* ErZn12/ZnO(0001) contact: ML-r2SCAN with HSE06 band edges (remark: this method failed a lab check; 4f levels left out) barrier height ΦBn -0.63 eV
* Rb2MoCl6 (R-3m): ML-HSE06 predicted VBM–CBM gap 1.34 eV
* La2O2Se (P-3m1): ML-r2SCAN CBM effective mass 0.82 mₑ
* intermetallic HfZrOsIn2 (C2/m): ML-r2SCAN predicted VBM–CBM gap 0.00 eV